# ML estimates for known or invented materials

monoclinic Bi3Sm5 (P2_1) | ML-r²SCAN+rVV10 | imaginary part of the interband dielectric function at 0.5 eV: 42.2